Surrogate-model predictions

## bixbyite indium oxide (Ia-3), diffusion of interstitial molybdenum, +6 charge state
ML-DFT-r2SCAN results
migration barrier: 1.76 eV